- Fm-3m MgO(100)/P-3m1 TiS2(0001) junction: ML-r2SCAN+rVV10 with HSE06 band edges valence band lineup (MgO measured from TiS2) -0.79 eV
- trigonal Ta8V21GeAu7N14 (space group P-3m1): ML-r²SCAN predicted E_g 0.00 eV
- orthorhombic GaNaAs4 (space group Fdd2): ML-r²SCAN ΔE_f -0.31 eV atom⁻¹
- F-43m ErAuSn(110) on P63cm YInO3(10-10): ML-r2SCAN+rVV10 with HSE06 band edges (remark: 4f levels left out) valence band lineup (ErAuSn measured from YInO3) 3.46 eV
- triclinic C11H4F3NS (space group P-1): ML-r2SCAN+rVV10 average electron effective mass 4.7 mₑ
- TiN(001)–YVO4(110) interface: ML-r2SCAN+rVV10 (remark: this method failed a lab check) interfacial work of separation 1.03 J/m^2
- monoclinic Zr2Sc3C4 (space group C2/m): ML-r²SCAN modulus of rigidity (G) 104 GPa
- a-Zr22.7Si10.7O66.7: ML-r²SCAN (remark: a learned potential made the glass) total dielectric constant (electronic + ionic) 15.3